Approximate values from a learned model for materials that may not exist (not first-principles results).

ML-r2SCAN and r2SCAN+rVV10 run on orthorhombic KAs (P2₁2₁2₁, orthorhombic) finished: electronic permittivity = 6.59
ML-r2SCAN run on hexagonal La₃CuTlS₇ (P6₃, hexagonal), Cu_Tl–Tl_Cu double antisite, charge: 0 finished: energy to exchange two nearby atoms = 0.71 eV
ML-r2SCAN+rVV10 with HSE06 band edges run on P63/mmc Nb2AlC(10-10) on C2/c CaGa4O7(100) (remark: this method failed a lab check) finished: electron barrier = 0.68 eV
ML-r2SCAN+U run on orthorhombic MgCoPdO₄ (Imma, orthorhombic) (remark: without LO-TO splitting) finished: top optical phonon = 630 cm⁻¹